Estimates for ideal, clean interfaces

Calculations on I4/mmm ZrAl3(001) on P-3m1 SnSe2(0001) with ML-predicted r2SCAN+rVV10 (remark: this method failed a lab check: work of separation) yield a work of separation of 1.93 J/m2.
Calculations on niobium phosphide (001) (I41md) with a thorium mononitride (100) (Fm-3m) overlayer with ML-predicted r2SCAN+rVV10 yield a work of separation of 2.61 J/m2.
With ML-predicted r2SCAN+rVV10, we obtain for K2Pt(110) (Fm-3m) with a RbSmSe2(10-14) (R-3m) overlayer a work of separation of 0.54 J/m2.
With ML-predicted r2SCAN+rVV10, we obtain for AlTi4N3(0001) (P63/mmc) with a ditantalum nitride (10-10) (P-31m) overlayer a work of separation of 4.49 J/m2.
Calculations on In4Sn3O12(01-1) (P-1) with a SrMg2N2(0001) (P-3m1) overlayer with ML-predicted r2SCAN+rVV10 yield a work of separation of 2.1 J/m2.
With ML-predicted r2SCAN+rVV10, we obtain for zinc ferrite (111) (Fd-3m) with a dititanium oxide (0001) (P-3m1) overlayer (remark: this method failed a lab check: work of separation) a work of separation of 3.99 J/m2.
Calculations on a copper(111) coating on bismuth oxychloride (001) (matlockite structure) with ML-predicted r2SCAN+rVV10 (remark: this method failed a lab check: a work of adhesion's change between two substrates) yield a work of separation of 0.44 J/m2.
With ML-predicted r2SCAN+rVV10, we obtain for CZTS(001) (I-4) with a scandium digermanide (010) (Cmcm) overlayer (remark: this method failed a lab check: work of separation) a work of separation of 2.21 J/m2.
With ML-predicted r2SCAN+rVV10, we obtain for I41md TaP(001) on I4/mmm Sr4P2O(110) (remark: this method failed a lab check: work of separation) a work of separation of 1.46 J/m2.
With ML-predicted r2SCAN+rVV10, we obtain for neodymium monoselenide (100) (Fm-3m) with a Pt6Si5(001) (P21/m) overlayer a work of separation of 2.09 J/m2.
Calculations on iridium monosilicide (101) (Pnma) with a neodymium(0001) (P63/mmc) overlayer with ML-predicted r2SCAN+rVV10 yield a work of separation of 3.37 J/m2.
With ML-predicted r2SCAN+rVV10, we obtain for YNi2(111) (Fd-3m) with a lanthanum monoselenide (100) (Fm-3m) overlayer a work of separation of 1.76 J/m2.
Calculations on rubidium calcium fluoride (110) (Pm-3m) with a tungsten(110) (Im-3m) overlayer with ML-predicted r2SCAN+rVV10 (remark: this method failed a lab check: work of separation) yield a work of separation of 0.86 J/m2.
With ML-predicted r2SCAN+rVV10, we obtain for barium fluoride (110) (Fm-3m) with a bismuth iridate (110) (Fd-3m) overlayer (remark: this method failed a lab check: work of separation) a work of separation of 0.78 J/m2.
With ML-predicted r2SCAN+rVV10, we obtain for potassium cuprate(III) (010) (Cmcm) with an YGa2(10-11) (P6/mmm) overlayer (remark: this method failed a lab check: work of separation) a work of separation of 0.43 J/m2.
Calculations on I4/mmm NbPd3(112) on Fm-3m LaMg3(110) with ML-predicted r2SCAN+rVV10 yield a work of separation of 2.95 J/m2.